{"formula": "amorphous Si63Y32Al5 oxynitride with 8% N", "xc": "an ML model of a learned potential", "specific mass [g cm⁻³]": 3.33}
{"formula": "crystalline Hf3MoC4 on an a-SiO2 substrate", "xc": "ML-DFT (r2SCAN)", "remark": "a learned potential made the glass; this method failed a lab check", "eWF [eV]": 3.92}
{"formula": "Au3Cu on GaAs(001)", "xc": "ML-r²SCAN with HSE06 band edges", "remark": "this method failed a lab check", "Schottky barrier height for electrons [eV]": 0.78}
{"formula": "amorphous Si84Al10B6 oxynitride with 45% N", "xc": "ML-r²SCAN with HSE06's shift", "remark": "a learned potential made the glass; this method failed a lab check", "predicted Tauc bandgap Eg [eV]": 5.24}